Estimated by a model fitted to DFT

Si2N2O (Cmc21), Ge on Si's site next to Sc on Si's site / ML-estimated HSE06 / binding energy of the complex for Fermi level in the middle of the gap (positive if bound): 0.05 eV
CuAu-I ordered InGaAs2 (P-4m2), Si on In's site next to Ta on In's site, an ordered alloy / estimated HSE06 / binding energy of the complex for (Si_In-Ta_In)^3+ formed from Si_In^+ + Ta_In^2+ (positive if bound): -0.53 eV
ferroelectric orthorhombic hafnium(IV) oxide, Co-Zr pair (Co_i–Zr_Hf) / ML-predicted HSE06 / binding energy of the complex for (Zr_Hf-Co_i)^0 formed from Zr_Hf^0 + Co_i^0 (positive if bound): 0.1 eV
m-zirconium(IV) oxide, Mn-H pair (Mn_i–H_i) / ML-HSE06 / binding energy of the complex for (H_i-Mn_i)^3+ formed from H_i^+ + Mn_i^2+ (positive if bound): -0.19 eV